cubic Zr2W2O7 (space group Fd-3m, #227) | ML-r2SCAN+U and HSE06 | electronic permittivity: 6.3